Properties predicted by machine learning for possibly hypothetical materials (not simulated directly).

| compound | functional | remark | work of separation [J/m²] |
|---|---|---|---|
| R-3m Ba3As2O8(01-12) on Fm-3m CdF2(110), fit 2 | ML-r²SCAN+rVV10 | this method failed a lab check | 1.1 |
| fluorite-type HgF2 (110) deposited on orthorhombic SrHfO3 (001), fit 3 | ML-r²SCAN+rVV10 | this method failed a lab check | 2.1 |
| trigonal SnS2 (0001) deposited on tetragonal Ba2ZnN2 (110) | ML-r²SCAN+rVV10 | this method failed a lab check | 0.6 |
| rhombohedral Cs2O (0001) deposited on orthorhombic Co2Si (001) | ML-r²SCAN+rVV10 | this method failed a lab check | 0.6 |